Zr6ZnIn9P3N3 [P21/m, monoclinic] by ML-r2SCAN => ΔEf -0.84 eV atom⁻¹
BiCoS2 [R-3m, rhombohedral] by ML-r2SCAN => ΔEf -0.43 eV atom⁻¹
Ti2WPd5B2 [P4/mbm, tetragonal] by ML-r2SCAN => ΔEf -0.37 eV atom⁻¹
Mg4Sc5PdPt [P2/m, monoclinic] by ML-r2SCAN => ΔEf -0.44 eV atom⁻¹
La3AgGeS7 [P63, hexagonal] by ML-r2SCANh => ΔEf -1.81 eV atom⁻¹
BaAlGeH [P3m1, trigonal] by ML-r2SCAN+rVV10 => ΔEf -0.62 eV atom⁻¹
Zr3Ti7Be35InN33 [P63/mmc, hexagonal] by ML-r2SCAN => ΔEf -1.33 eV atom⁻¹
Fr2LiSrCl5 [Cmc21] by ML-r2SCAN+rVV10 => ΔEf -2.45 eV atom⁻¹
Sr3LaSbTe2Se [Pna21, orthorhombic] by ML-r2SCAN => ΔEf -1.93 eV atom⁻¹
Cs2LiAsF6 [Fm-3m, cubic] by ML-r2SCAN => ΔEf -2.69 eV atom⁻¹
ZrMo2N [P4/nmm, tetragonal] by ML-r2SCAN => ΔEf -0.91 eV atom⁻¹
Ca3LaZr2Ti2N8 [Pnma] by ML-r2SCAN => ΔEf -1.67 eV atom⁻¹
NaGd2Te3 [R3, rhombohedral] by ML-r2SCAN => ΔEf -1.58 eV atom⁻¹
NaGe6As6 [C2/m, monoclinic] by ML-r2SCAN => ΔEf -0.10 eV atom⁻¹
ordered HfGa0.5Al1.5 [R-3m, rhombohedral] by ML-r2SCAN => ΔEf -0.53 eV atom⁻¹
YSc2Nb3N6 [P63/mmc] by ML-r2SCAN => ΔEf -1.80 eV atom⁻¹